Properties predicted by machine learning for known or invented materials:

We ran ML-r²SCAN with hybrid band edges on the amorphous Ta0.6Si0.4O2.3/GaN interface (remark: a learned potential made the glass; this method failed a lab check) and found that its ΔEc (Ta0.6Si0.4O2.3 relative to GaN) is 1.73 eV.
When Sm2CoPdO6 (#14) is calculated with ML-r²SCAN+U and HSE06, the static k value is 17.0.
We ran ML-r²SCAN+rVV10 on a-Ge0.43Sb0.28Te0.12Se0.17 (remark: a learned potential made the glass) and found that its ρ is 5.47 g cm⁻³.
We ran ML-r²SCAN+rVV10 on a (001)-oriented surface of C7H4O3S (#14) and found that its valence band maximum below the vacuum level is 5.64 eV.
When KRb2Li3Ca3Lu12O24 (#11) is calculated with ML-HSE06, the predicted E_gap is 4.90 eV.
When AcVO4 (#141) is calculated with ML-HSE06, the formation energy is -3.15 eV atom⁻¹.
We ran ML-r²SCAN on RuMn3 (#139) and found that its formation energy is -0.13 eV atom⁻¹.
When Sc2Mn3Co (#166) is calculated with ML-r²SCAN, the plasma frequency is 2.67 eV.
When Co6Sn3As2Se (#11) is calculated with ML-r²SCAN, the plasma frequency is 2.47 eV.
We ran ML-PBEsol on a (100)-oriented surface of YCu2GaSi (#107) and found that its surface energy is 1.62 J m-2.
We ran ML-r²SCAN on a (100)-oriented surface of Ce3Ta2S6 (#139) and found that its adsorption energy E_ads of F at the r2SCAN level is -2.71 eV.
When a (10-12)-oriented surface of V2ZnC MAX phase is calculated with ML-r²SCAN, the electron work function is 3.70 eV.
When Ag3AlP2 (#64) is calculated with ML-r²SCAN+rVV10 (remark: without LO-TO splitting), the maximum zone-center phonon frequency (no LO-TO splitting) is 417 cm⁻¹.
We ran ML-r²SCAN on a neutral silver monovacancy (VAg) in YAgTe2 (#57) (in the silver-rich limit) and found that its formation energy is 0.43 eV.
When H22RuC29Cl4O8 (#2) is calculated with ML-r²SCAN+rVV10, the mh is 17.2 mₑ.
When BaPd4BiGa2 (P4/mmm) is calculated with ML-r²SCAN, the plasma frequency is 4.70 eV.
When Ra3CaO4 (#65) is calculated with ML-r²SCAN, the formation energy is -2.60 eV atom⁻¹.
We ran ML-r²SCAN on FeCuGe (#216) and found that its bulk resistivity at room temperature is 30.1 μΩ·cm.
We ran ML-r²SCAN+rVV10 on Rb2Gd2Se3S (#156) and found that its average electron effective mass is 0.65 mₑ.
When Ta7Ge2H (#139) is calculated with ML-r²SCAN, the predicted E_gap is 0.00 eV.
We ran ML-r²SCAN+rVV10 on Rb5CuAs2 (#194) and found that its predicted E_gap is 0.39 eV.
When Ba2SrTaO6 (#12) is calculated with ML-r²SCAN (remark: without LO-TO splitting), the maximum zone-center phonon frequency (no LO-TO splitting) is 745 cm⁻¹.
We ran ML-r²SCAN+rVV10 on CsNaZrCl6 (#12) and found that its average electron effective mass is 8.5 mₑ.
We ran ML-r²SCAN on Pd4Ge3GaSn4 (#215) and found that its G is 19.4 GPa.